Crystal; Symmetry; Case; Theory; Remark; (+/0) charge transition level above the VBM [eV]
ScS2; No. 62; H substitutional on S; ML-r2SCAN with HSE06 band edges; further charges may be stable; 1.06